These calculated values have been blurred a little, so none is exact

α-Al2O3, Hf_Al-N_O complex by approximate HSE06 -> transition level for 0/-1 relative to the VBM 7.96 eV
wurtzite AlN in P63mc, Be on the Al sublattice and substitutional S on the N site on neighbouring sites by approximate HSE06 -> binding energy for Be_Al(-1) + S_N(+1) → Be_Al–S_N(0) 1.35 eV
SiC in P63mc, interstitial Ge in the +2 charge state, 4H by approximate r2SCAN -> migration barrier (within the (0 0 1) plane) 1.67 eV
silicon, complex of B replacing a Si atom and Ga replacing a Si atom by approximate HSE06 -> -1/-2 charge-state transition energy above the VBM 0.66 eV